A fitted model's guesses for possibly hypothetical materials (not first-principles results).

When trigonal Al4 Cr2 O9 [P-3c1] is calculated with ML-HSE06, the electronic dielectric constant is 3.72.
We ran ML-HSE06 on triclinic LiC2NH2Br [P-1] and found that its electronic dielectric constant is 2.80.
When double perovskite La2CoPtO6 is calculated with ML-r2SCAN+U and HSE06, the electronic dielectric constant is 5.38.
When tetragonal Mn1 Nb1 O6 Ta1 [P42nm] is calculated with ML-HSE06, the electronic dielectric constant is 5.08.